{"compound": "melt-quenched amorphous GaGeAsTe (atomic ratio Ga:Ge:As:Te = 6:4:12:78)", "method": "ML-r2SCAN+rVV10", "remark": "a learned potential made the glass", "average CN": 2.5}
{"compound": "YHfIrGe2", "space_group": "P4/nmm, #129", "method": "ML-DFT (r2SCAN)", "formation energy with SOC [eV atom⁻¹]": -0.89}
{"compound": "Co2Pd9Tl", "space_group": "P4/mmm, #123", "method": "ML-DFT (r2SCAN)", "largest atom-resolved magnetic moment [μ_B]": 2.35}
{"compound": "MnAu3", "space_group": "P63/mmc, #194", "method": "ML-DFT (r2SCAN)", "figure of merit ρλ along the optimal transport axis [×10⁻¹⁶ Ω m²]": 11.0}
{"compound": "NH4AgMoO4", "space_group": "I-4, #82", "method": "ML-r2SCAN+rVV10", "estimated band-gap deformation potential dE_g/d ln V [eV]": 2.43}
{"compound": "Sr2Cu(HTeO3)2(TeO3)2", "space_group": "P-1", "method": "ML-DFT (r2SCAN)", "maximum phonon frequency [1/cm]": 3546}
{"compound": "In(101)–MoO2(100) interface", "method": "ML-r2SCAN+rVV10", "remark": "this method failed a lab check", "Wad (capped at 2γ_metal) [J/m2]": 0.93}
{"compound": "Ni(001)–YAlO3(010) interface", "method": "ML-r2SCAN+rVV10", "remark": "this method failed a lab check", "Wad (capped at 2γ_metal) [J/m2]": 2.43}
{"compound": "Sr7ZrN6", "space_group": "Ibam", "method": "ML-r2SCAN shifted to the HSE06 gap", "direct absorption onset at α = 10 μm⁻¹ [eV]": 2.85}
{"compound": "SrGa2AlPd", "space_group": "Imm2, #44", "method": "ML-DFT (r2SCAN)", "solar absorptivity of the opaque material [%]": 36.1}
{"compound": "Ca2AlMoO", "space_group": "P4/mmm, #123", "method": "ML-DFT (r2SCAN)", "interband imaginary permittivity ε″ at 1.25 eV": 19.3}
{"compound": "TaNb3V2Ge6As18", "space_group": "P3m1, #156", "method": "ML-r2SCAN+rVV10", "bulk modulus under hydrostatic loading [GPa]": 85}
{"compound": "MnIrAsO", "space_group": "P4/nmm, #129", "method": "ML-DFT (r2SCAN)", "interband imaginary permittivity ε″ at 5 eV": 6.81}
{"compound": "LaRh4Ga6", "space_group": "P-6m2, #187", "method": "ML-DFT (r2SCAN)", "remark": "probably metallic, and in good metals electrons carry most of the heat", "minimum lattice thermal conductivity κ_min [W/mK]": 0.783}
{"compound": "Ti4TlS8", "space_group": "R-3m", "method": "ML-DFT (r2SCAN)", "product of resistivity and mean free path [×10⁻¹⁶ Ω m²]": 36.8}
{"compound": "Sr4CaMg3Ga8P8", "space_group": "C2, #5", "method": "ML-DFT (r2SCAN)", "A^U": 0.192}